# ML estimates for real and hypothetical materials

Sr₂TiOF₆ in Cc by ML-r2SCAN meta-GGA => S-wave velocity VS 2.74 km s⁻¹
Ba2Zr18Ti2Al6PtW in P31m by ML-r2SCAN meta-GGA => S-wave velocity VS 2.54 km s⁻¹
Zr4Ru2MoSn in R-3m by ML-r2SCAN meta-GGA => S-wave velocity VS 2.71 km s⁻¹
DyHoHf₄Zn₄Fe₁₀ in Amm2 by ML-r2SCAN meta-GGA => S-wave velocity VS 2.41 km s⁻¹
CaMn₆As₄ in P-6m2 by ML-r2SCAN meta-GGA => S-wave velocity VS 2.75 km s⁻¹
La₃AgIn in P-3m1 by ML-r2SCAN meta-GGA => S-wave velocity VS 1.59 km s⁻¹
VAl5 in R-3c by ML-r2SCAN meta-GGA => S-wave velocity VS 4.67 km s⁻¹
TaRuGe in P-62m by ML-r2SCAN meta-GGA => S-wave velocity VS 2.69 km s⁻¹
ScGaIrO₆ in P-31c by ML-r2SCAN meta-GGA => S-wave velocity VS 3.54 km s⁻¹
Pb₆Sn₂OY in R3 by ML-r2SCAN+rVV10 => S-wave velocity VS 1.085 km s⁻¹
La₆CuNi₄Ru₃ in P-6m2 by ML-r2SCAN meta-GGA => S-wave velocity VS 1.61 km s⁻¹
FeNi₆Pt in P4/mmm by ML-r2SCAN meta-GGA => S-wave velocity VS 2.98 km s⁻¹
SrRh₃Ge₂ in Imma by ML-r2SCAN meta-GGA => S-wave velocity VS 2.98 km s⁻¹
Al₄SiO₈ in C2/m by ML-r2SCAN meta-GGA => S-wave velocity VS 5.77 km s⁻¹
LaScO₂Te in I4mm by ML-r2SCAN meta-GGA => S-wave velocity VS 2.48 km s⁻¹
Ba4La2Si12Rh15 in Fmmm by ML-r2SCAN meta-GGA => S-wave velocity VS 2.75 km s⁻¹
C₁₃H₁₂NaBr₃O₃ in P-1 by ML-r2SCAN+rVV10 => S-wave velocity VS 1.65 km s⁻¹
BaTa₂₄Si₁₅B₂C₄ in Cmcm by ML-r2SCAN meta-GGA => S-wave velocity VS 3.12 km s⁻¹
CsK₃Be₃Tl₅F₂₅ in C2/m by ML-r2SCAN meta-GGA => S-wave velocity VS 1.79 km s⁻¹
Ti₃Be₃La in Fd-3m by ML-r2SCAN meta-GGA => S-wave velocity VS 3.19 km s⁻¹
K₂WO₄ in Pnma by ML-r2SCAN meta-GGA => S-wave velocity VS 1.67 km s⁻¹
Pd5AuAs in P4/mmm by ML-r2SCAN meta-GGA => S-wave velocity VS 1.99 km s⁻¹
K₃As₂Te₄ in P2₁/c by ML-r2SCAN meta-GGA => S-wave velocity VS 1.40 km s⁻¹
Sr₂Ag₅Fe₅ in Pmmm by ML-r2SCAN meta-GGA => S-wave velocity VS 2.12 km s⁻¹
PF5 in C2/m by ML-r2SCAN+rVV10 => S-wave velocity VS 1.92 km s⁻¹
LaSc₄ZnN₄ in P4/mmm by ML-r2SCAN meta-GGA => S-wave velocity VS 4.31 km s⁻¹
SrCu3O4 in Cmmm by ML-r2SCAN meta-GGA => S-wave velocity VS 2.91 km s⁻¹
La₂PdIn₄ in Amm2 by ML-r2SCAN meta-GGA => S-wave velocity VS 1.99 km s⁻¹
Co2TaMo8 in C2/m by ML-r2SCAN meta-GGA => S-wave velocity VS 3.16 km s⁻¹
V₃P in Pm-3n by ML-r2SCAN meta-GGA => S-wave velocity VS 4.58 km s⁻¹
Ca2Mg4InGe3 in P-4m2 by ML-r2SCAN meta-GGA => S-wave velocity VS 2.78 km s⁻¹
InBF6 in P-31c by ML-r2SCAN+U => S-wave velocity VS 2.32 km s⁻¹